Values estimated by a neural network for real and hypothetical materials (not first-principles results):

Calculations on Cs2KInBi2 (Ibam) with ML-r2SCAN+rVV10 yield a hole effective mass mh* of 1.13 m₀.
With ML-r2SCAN+rVV10 with HSE06 band edges, we obtain for Ag(111) on SrF2(110) an n-type Schottky barrier of 4.34 eV.
With ML-r²SCAN, we obtain for the Co2Si/Si(001) interface, with C segregation a specific interfacial energy of 0.98 J/m2.
Calculations on the Al_Y defect in wakefieldite (VYO4) with ML-r2SCAN with HSE06 band edges (remark: further charges may be stable) yield a (+1/0) thermodynamic transition level above the valence band edge of 0.82 eV.
Calculations on a CaxPb1−xZrO3 (x = 0.5)/PbSnO3 heterostructure (substrate: NdScO3(001)) with an ML model of a dielectric-dependent hybrid with spin–orbit coupling (remark: this method failed a lab check) yield a conduction-band offset (second layer minus the first layer) of -1.80 eV.
Calculations on Y2KCsTe2S2 (C2) with ML-HSE06 yield a predicted energy gap of 2.24 eV.
With ML-HSEsol, we obtain for SnZn8Ni3Se12 (P1) a predicted energy gap of 0.93 eV.
With ML-r2SCAN+rVV10 with HSE06 band edges, we obtain for BeO(10-10) [P63mc] deposited on La2Hf2O7(110) [Fd-3m] a valence-band offset (film minus the substrate) of -0.83 eV.
Calculations on the V_C defect in Li2B2C4O (P2) with ML-r2SCAN+rVV10 with HSE06 band edges (remark: further charges may be stable) yield a (+1/0) thermodynamic transition level above the valence band edge of 0.53 eV.
With ML-HSE06 with spin–orbit coupling, we obtain for an In0.3125Ga0.6875P0.4375Sb0.5625/MgSe heterostructure (substrate: InP(001)) (remark: this method failed a lab check) a valence-band offset (first layer minus the second layer) of 2.22 eV.
With ML-r²SCAN, we obtain for GeS2 (P42/mnm) (at 300 K) a κL (isotopically pure) of 9.1 W m-1 K-1.
Calculations on Ca4Ta2O9 (P21/c) with ML-HSE06 yield a predicted energy gap of 5.60 eV.
Calculations on AlPd3Ba4 (Pmm2) with ML-r²SCAN yield a formation enthalpy of -0.49 eV/atom.
With ML-r2SCAN+rVV10, we obtain for In(101) on ZnTiO3(10−14) (ilmenite structure) (remark: this method failed a lab check) a W_sep of 0.58 J/m2.
Calculations on Zn4Ta6N12Se (I-43m) with ML-r²SCAN yield an ε_inf of 7.01.
With ML-r2SCAN with HSE06's shift, we obtain for amorphous Ti37Te12In51 (remark: a learned potential made the glass; this method failed a lab check) a predicted optical band gap (Tauc) of 1.73 eV.
With ML-r2SCANh, we obtain for H11C12N3O7 (P1) an ε_inf of 2.87.
With ML-r²SCAN, we obtain for Cu6MnNa2Ge4S13 (P-6m2) (temperature: 300) a κL (avg., isotopically pure, 300 K, r2SCAN-BTE) of 1.37 W m-1 K-1.
Calculations on the VRh/c-BN(001) interface with ML-r²SCAN yield a specific interfacial energy of 3.32 J/m2.
With ML-r²SCAN, we obtain for the (0001) facet of ZnCo2Sb (P-3m1) a WF of 4.46 eV.
With ML-r2SCAN+rVV10, we obtain for Hf2WZn (P4/mmm) a modulus of rigidity of 58 GPa.
Calculations on Au6Ca2Sr (Immm) with ML-r²SCAN yield a bare plasma frequency ωpl of 4.33 eV.
Calculations on a stack of two BrP monolayers with ML-r2SCAN+rVV10 (remark: this method failed a lab check) yield a work of separation W_sep of 0.216 J/m2.
With ML-r²SCAN, we obtain for the Ga–Ni antisite pair in GaNi3Ti4 (R-3m) (charge: 0) a formation energy of a pair of neighbouring anti-site defects of 0.10 eV.